These calculated values have been blurred a little, so none is exact

{"compound": "ferroelectric orthorhombic hafnia", "system": "La_Hf-Al_Hf associate", "method": "approximate HSE06", "complex binding energy (n-type limit, EF = Ec, energy cost of separating the pair) [eV]": 0.13}